These calculated values have been blurred a little, so none is exact

approximate HSE06 gives indium in place of one gallium atom paired with phosphorus on the nitrogen site in wurtzite GaN a binding energy (positive if they attract) (In_Ga(0) + P_N(+1) + h⁺ → In_Ga–P_N(+2)) of -0.02 eV. approximate HSE06 predicts that an extra H atom between lattice sites directly beside Zr substituting for Sc in cubic Sc2O3 (space group Ia-3) has a binding energy (Fermi level at mid-gap) of -0.31 eV. approximate HSE06 gives Sc on the Hf site paired with a Ta atom occupying a Hf site in HfZrO4 (space group Pc) (an ordered alloy) an energy gain upon Sc_Hf(-1) + Ta_Hf(+1) → Sc_Hf–Ta_Hf(0) of 0.31 eV. approximate HSE06 gives a nearest-neighbor pair of substitutional N on the O sublattice and La substituting for Zr in ZrSiO4 (space group I41/amd) (remark: La_Zr–N_O(+4) may not be converged; the host may rearrange around La_Zr–N_O(+4); N_O(+5) can rearrange into a lower defect; N_O(+5) may not be converged; the host may rearrange around N_O(+5)) a complex binding energy, La_Zr(-1) + N_O(+5) → La_Zr–N_O(+4) of 1.17 eV. approximate HSE06 predicts that a vacancy on the As site beside Cu at a Ga site in zinc-blende GaAs (remark: v_As can rearrange into a lower defect) has an energy released by the reaction Cu_Ga(0) + v_As(+1) → Cu_Ga–v_As(+1) of 2.04 eV. approximate HSE06 predicts that substitutional C on the P site and Cd on the In sublattice on neighbouring sites in zinc-blende InP (space group F-43m) (remark: C_P–Cd_In can rearrange into a lower defect) has a fixed-charge binding energy (q = -1) of 0.2 eV. approximate HSE06 gives Ga at a site normally held by Ge as a nearest neighbour of one Sn atom in place of a host Ge atom in germanium a neutral-state association energy of 0.07 eV. approximate HSE06 gives a vacant Si site immediately neighbouring a single N atom replacing Si in diamond cubic Si (space group Fd-3m) a binding energy with pair and constituents neutral of 2.6 eV. approximate HSE06 gives a nearest-neighbor pair of sulfur substituting for oxygen and a magnesium atom occupying a silicon site in α-quartz SiO2 (space group P3221) a fixed-charge binding energy (q = -1) of 2.26 eV. approximate HSE06 gives a nearest-neighbor pair of interstitial H and a Zn vacancy in zinc-blende ZnTe a binding energy at E_F = the valence band's top of 0.83 eV. approximate HSE06 gives a nearest-neighbor pair of Sn replacing an In atom and N on the O site in bixbyite In2O3 (space group Ia-3) a binding energy (positive if they attract) (N_O(0) + Sn_In(+1) → N_O–Sn_In(+1)) of 0.26 eV. approximate HSE06 predicts that one N atom in an interstitial position next to F at a site normally held by O in monoclinic HfO2 (remark: F_O–N_i(-2) can rearrange into a lower defect; F_O–N_i can rearrange into a lower defect; N_i(-3) can rearrange into a lower defect; the host may rearrange around N_i(-3); N_i can rearrange into a lower defect) has a binding energy for F_O(+1) + N_i(-3) → F_O–N_i(-2) of 1.68 eV. approximate HSE06 predicts that the Be_C-Mg_C complex in C (space group Fd-3m) has a binding energy (positive if they attract) (Be_C(-1) + Mg_C(+1) → Be_C–Mg_C(0)) of 6.63 eV. approximate HSE06 gives a complex of phosphorus replacing a silicon atom and phosphorus in place of one silicon atom in 4H-SiC an association energy for P_Si(+1) + P_Si(+1) + e⁻ → P_Si–P_Si(+1) of -0.13 eV. approximate HSE06 predicts that the Ga_Al-Mg_Al pair in theta-Al2O3 has a complex binding energy, Ga_Al(0) + Mg_Al(+1) → Ga_Al–Mg_Al(+1) of -0.03 eV. approximate HSE06 gives a complex of a Ga atom occupying an Al site and substitutional Mg on the Al sublattice in wurtzite AlN a E_B (neutral) of 0.1 eV. approximate HSE06 gives a N_O substitution next to substitutional Si on the Y sublattice in cubic Y2O3 (space group Ia-3) a binding energy (positive if they attract) (N_O(0) + Si_Y(+1) → N_O–Si_Y(+1)) of 0.86 eV. approximate HSE06 predicts that the V_Ge-V_O complex in quartz-type GeO2 (remark: v_Ge–v_O can rearrange into a lower defect; v_Ge can rearrange into a lower defect) has a reaction energy gain for v_Ge(-2) + v_O(0) → v_Ge–v_O(-2) of 3.21 eV. approximate HSE06 gives N at an O site paired with Y in place of one La atom in hexagonal La2O3 (space group P-3m1) (remark: the host may rearrange around N_O–Y_La(+2); the host may rearrange around N_O(+2)) a pair binding energy at total charge +2 of 0.53 eV. approximate HSE06 gives carbon replacing a sulfur atom paired with a selenium atom occupying a sulfur site in molybdenite (MoS2) (space group P63/mmc) a complex binding energy with E_F at mid-gap of -0.01 eV. approximate HSE06 gives the V_W defect next to N on the S sublattice in bulk 2H-WS2 a binding energy for all-neutral constituents of -0.16 eV. approximate HSE06 gives F occupying one O site immediately neighbouring a single F atom replacing O in wurtzite BeO (space group P63mc) (remark: F_O–F_O(-3) may not be converged) an energy lowering upon pairing, F_O(-2) + F_O(-1) → F_O–F_O(-3) of 1.1 eV. approximate HSE06 gives Al substituting for Zr and C on the O sublattice on neighbouring sites in monoclinic ZrO2 a fixed-charge binding energy (q = +2) of 2.5 eV. approximate HSE06 predicts that a vacancy of O next to interstitial H in anatase TiO2 (space group I41/amd) has a binding energy (positive if they attract) (Fermi level at the host's own trapped hole's level) of 0.15 eV.